AlP3O9 in #9; ML-DFT-r2SCAN; electronic permittivity 2.49
NiSiTeS6 in #163; ML-DFT-r2SCAN; electronic permittivity 11.3
Mg3TeO6 in #33; ML-DFT-HSE06; electronic permittivity 3.09
Zr5Cr4GeO18 in #2; ML-HSEsol; electronic permittivity 4.77
Cr4NiMgS8 in #216; ML-DFT-HSE06; electronic permittivity 7.72
VCaKO4 in #200; ML-DFT-HSE06; electronic permittivity 2.93
SnP2O7 in Pa-3; ML-DFT-r2SCAN; electronic permittivity 2.54
MnGeN2 in Pna21; ML-r²SCAN and HSE06; electronic permittivity 5.48
Zn3Mn7OF23 in #2; ML-r²SCAN+U and HSE06; electronic permittivity 2.68
ZnLa2BaO5 in #62; ML-r²SCANh; electronic permittivity 4.22
MgSbTe2Cl in P21/m; ML-HSE06+D3; electronic permittivity 8.8
Ca2P2S6 in R-3; ML-DFT-r2SCAN; electronic permittivity by r2SCAN 4.45
Er2Y4Po2Se6S in #21; ML-DFT-HSE06; electronic permittivity 7.37
CaTiSiTe5 in Cc; ML-DFT-r2SCAN; electronic permittivity 13.1
AlInMgO4 in #91; ML-DFT-HSE06; electronic permittivity 3.29
B2O3 in #81; ML-HSE06, on the structure from r²SCANh; electronic permittivity in HSE06 2.76
NaH in #194; ML-DFT-r2SCAN; electronic permittivity 2.71
NaZr2Ta3Cu4S14 in P-1; ML-DFT-HSE06; electronic permittivity 6.87
Ag2SiS3 in #9; ML-DFT-HSE06; electronic permittivity 5.70
AlAgTeSe in #9; ML-DFT-HSE06; electronic permittivity 6.59
CaCrP4O12 in C2/c; ML-DFT-HSE06; electronic permittivity 2.42
Np2CeLi5BaS8 in #12; ML-r²SCAN and PBEsol+U; electronic permittivity 6.19
ThPN3 in C2/c; ML-DFT-HSE06; electronic permittivity 5.57
ReB6O12 in P21/c; ML-DFT-HSE06; electronic permittivity 2.77